ML-r²SCAN+rVV10 predicts that cubic In₂O₃(100) covered by cubic BaNbO₃(110) (remark: this method failed a lab check) has a work of interfacial separation of 2.1 J/m².
ML-r²SCAN+rVV10 gives orthorhombic NiSi(001) covered by TaN(101̄1) [P6̄2m] (remark: this method failed a lab check) a work of interfacial separation of 2.8 J/m².